| Compound | Symmetry | Theory | 11 component of the elastic stiffness tensor in Voigt notation [GPa] |
|---|---|---|---|
| monoclinic CoCdSrF6 | No. 5 | ML-r2SCAN+U and HSE06 | 103 |
| rhombohedral NbLaSe2 | No. 166 | ML-r²SCAN | 129 |
| tetragonal Sc8Dy2BaP2O21 | No. 136 | ML-r²SCAN | 273 |
| monoclinic Ti3Y2Si4 | No. 14 | ML-r²SCAN | 232 |
| monoclinic Ti4Hf4YLaSe16 | No. 12 | ML-r2SCAN+rVV10 | 99 |
| orthorhombic Bi2Cd12Se3S12 | No. 43 | ML-r2SCAN+rVV10 | 75 |
| hexagonal LiC12 | No. 191 | ML-r2SCAN+rVV10 | 570 |
| monoclinic NiPdTe4 | No. 10 | ML-r2SCAN+rVV10 | 92 |